Values estimated by a neural network for real and hypothetical materials.

| formula | symmetry | functional | refractive index anisotropy (Δn) |
|---|---|---|---|
| Sr₃Li₂Fe₂O₅Se₂ | I4/mmm | ML-r2SCAN and PBEsol+U | 0.12 |
| CH3Br3Te | P21/c | ML-hybrid DFT (HSE06) | 0.28 |
| Ba₂SeN | Cm | ML-hybrid DFT (HSE06) | 0.17 |
| LaSc(GdO₃)₂ | P2₁/m | ML-r2SCAN, of the electrons alone, at long wavelengths | 0.06 |
| Tl₃WO₆(BO₃) | P6₃ | ML-hybrid DFT (HSE06) | 0.05 |
| Zn₄CdGa₃As₃S₅ | P1 | ML-hybrid DFT (HSE06) | 0.04 |
| Ba2Ag2NiO2Se2 | I4/mmm | ML-hybrid DFT (HSE06) | 0.12 |
| Ba₁₈TcNi₄Ru₆O₃₉ | P1̄ | ML-hybrid DFT (HSE06) | 0.18 |
| Ag₂LaScS₄ | P2/m | ML-hybrid DFT (HSE06) | 0.18 |
| Ga2SiS | I-42d | ML-hybrid DFT (HSE06) | 0.09 |
| InSbSe₃ | Pnma | ML-r2SCAN and r2SCAN+rVV10 | 0.47 |
| Sr₂MnHfO₆ | Fm3̄m | ML-hybrid DFT (HSE06) | 0.00 |
| K₅NaCa₂Cu₆Sn₂S₁₂ | P2/c | ML-hybrid DFT (HSE06) | 0.15 |
| CH3Cl3Po | P21/c | ML-r2SCAN and r2SCAN+rVV10 | 0.19 |
| Mg₄Si₁₀O₂₃F₂ | C2 | ML-r2SCAN, of the electrons alone, at long wavelengths | 0.02 |
| Ba₂ThF₈ | I4/mmm | ML-hybrid DFT (HSE06) | 0.02 |